Cs$_{2}$KScSb$_{3}$P (No. 72) | ML-r²SCAN and r²SCAN+rVV10 | static dielectric constant 10.1
Sr$_{2}$CuCd$_{2}$P$_{3}$ (No. 194) | ML-r2SCAN | static dielectric constant 17.8
BNiF$_{5}$ (No. 15) | ML-r²SCAN+U and HSE06 | static dielectric constant 3.86
ScIn$_{7}$As$_{2}$P$_{6}$ (No. 215) | ML-r2SCAN | static dielectric constant 12.9
Mg$_{2}$ZnTe$_{3}$ (No. 36) | ML-r²SCAN and r²SCAN+rVV10 | static dielectric constant 8.1
Rb$_{2}$PdP$_{2}$ (No. 63) | ML-r²SCAN and r²SCAN+rVV10 | static dielectric constant 10.3
Ba$_{2}$Be$_{2}$ThO$_{6}$ (No. 12) | ML-r²SCAN and HSE06 | static dielectric constant 18.4
HfGa$_{3}$Te$_{2}$PbS$_{3}$ (No. 2) | ML-r²SCAN and r²SCAN+rVV10 | static dielectric constant 19.9
C$_{16}$H$_{16}$CuN$_{2}$O$_{5}$ (No. 2) | ML-r²SCAN and r²SCAN+rVV10 | static dielectric constant 4.17
Bi$_{2}$CuCoO$_{6}$ (No. 11) | ML-r²SCAN+U and HSE06 | static dielectric constant 29.3
In4B6O15 (R3) | ML-r²SCAN0 | static dielectric constant 6.6
Ba$_{3}$Ga$_{4}$Ge$_{2}$TeAs$_{5}$ (No. 1) | ML-r²SCANh | static dielectric constant 17.7
KAcONH (No. 160) | ML-r²SCANh | static dielectric constant 16.1
CuGaTeS (I212121) | ML-HSEsol | static dielectric constant 10.7
Ba$_{2}$CaNpO$_{6}$ (No. 14) | ML-r²SCAN and r²SCAN+rVV10 | static dielectric constant 15.9
SrCdHf$_{2}$O$_{6}$ (No. 143) | ML-r2SCAN | static dielectric constant 19.9
ZnPt$_{3}$O$_{6}$ (No. 65) | ML-r2SCAN | static dielectric constant 15.8
C$_{4}$H$_{8}$Cl$_{4}$NOP (No. 107) | ML-HSE06 | static dielectric constant 3.65
Sc$_{5}$W$_{3}$N$_{11}$ (No. 161) | ML-r²SCANh | static dielectric constant 38.7
Rb$_{4}$SiO$_{4}$ (No. 15) | ML-r2SCAN | static dielectric constant 7.9
Ba$_{3}$La$_{2}$Y$_{4}$Bi$_{6}$S$_{21}$ (No. 2) | ML-r2SCAN | static dielectric constant 32.0
Ca$_{2}$Ge$_{7}$O$_{16}$ (No. 117) | ML-HSE06 | static dielectric constant 9.6
Sb2F7 (P21/m) | ML-r2SCAN | static dielectric constant 17.6
Na$_{4}$AgGe$_{2}$P$_{3}$Se$_{12}$O$_{2}$ (No. 148) | ML-r2SCAN | static dielectric constant 9.6